Surrogate-model predictions

compound & symmetry & system & method & remark & result \\
\hline
α-Al2O3 & R-3c & substitutional Li on the Al site paired with Y on the Al sublattice at nearest-neighbour distance & estimated HSE06 & shallow levels aren't counted & ε(+2/+1) above the valence band maximum 0.31 eV \\
monoclinic ZrO2 & - & Mg on Zr's site next to interstitial O & surrogate HSE06 & shallow levels aren't counted & transition level for -2/-4 relative to the VBM 2.93 eV \\
monoclinic HfO2 & - & nearest-neighbour pair of the Hf_O substitutional defect and the Zr-on-Hf substitution & surrogate HSE06 & shallow levels aren't counted & transition level above valence band (0/-1) 4.67 eV \\